Estimates, from a fitted model

# ML-estimated smallest direct gap [eV]; ML-estimated modulus of compression [GPa]; ML-estimated forbidden gap [eV]; ML-estimated Debye temperature θ_D [K]; ML-estimated volume per atom [Å³/atom]
Cu3S: 1.44 90 1.58 276 14.1
Cr2Se3O12: 3.36 53 2.85 412 13.2
K9Fe2O7 (potassium iron oxide): 2.64 40.0 1.96 279 19.8
Sb4Zr3Pb7O23: 3.73 110 3.15 348 13.9
SiMnS3: 2.68 37.5 2.87 293 20
Li2AgAs (lithium silver arsenide): 0.84 54 0.90 300 16.0
As3N5: 3.73 55 2.59 395 13.7
NiSb3Si3: 0.75 71 0.51 310 22